Estimates from a network trained on simulations for real and hypothetical materials:

Calculations on amorphous Co61P30C2W7 with ML-r2SCAN meta-GGA (remark: a learned potential made the glass) yield a ρ of 8.63 g/cm^3.